crystal & theory & remark & electron injection barrier [eV] \\
\hline
monolayer WSi$_2$N$_4$/PtTe & ML-r²SCAN+rVV10 with HSE06 band edges & this method failed a lab check & 1.73 \\
monolayer Bi$_2$Te$_3$/PdTe$_2$ & ML-r²SCAN+rVV10 with HSE06 band edges & this method failed a lab check & -0.37 \\
monolayer Bi$_2$Se$_3$/1T-TaS$_2$ & ML-r²SCAN+rVV10 with HSE06 band edges & this method failed a lab check & -0.20 \\
monolayer h-BN/Bi(01$\bar{1}$2) & ML-r²SCAN+rVV10 with HSE06 band edges & this method failed a lab check & 2.90 \\
monolayer antimonene/NiSi$_2$(110) & ML-r²SCAN+rVV10 with HSE06 band edges & this method failed a lab check & 0.77 \\
monolayer ZrS$_3$/PtTe$_2$ & ML-r²SCAN+rVV10 with HSE06 band edges & this method failed a lab check & 0.13 \\
monolayer GaS/Bi(0001) & ML-r²SCAN+rVV10 with HSE06 band edges & this method failed a lab check & 0.48 \\
monolayer ZrSe2 on TiS2 & ML-r²SCAN+rVV10 with HSE06 band edges & this method failed a lab check & 0.88 \\
monolayer PbI$_2$/Cd(0001) & ML-r²SCAN+rVV10 with HSE06 band edges & this method failed a lab check & -0.31 \\
monolayer GeS on Nb(110) & ML-r²SCAN+rVV10 with HSE06 band edges & this method failed a lab check & 1.14 \\
monolayer BiOI/Td-WTe$_2$ & ML-r²SCAN+rVV10 with HSE06 band edges & this method failed a lab check & -0.10 \\
monolayer PtSe$_2$/Re(0001) & ML-r²SCAN+rVV10 with HSE06 band edges & this method failed a lab check & 1.05 \\